TaRu on 6H-SiC (0001) | ML-DFT-r2SCAN | specific interfacial energy: 1.20 J/m²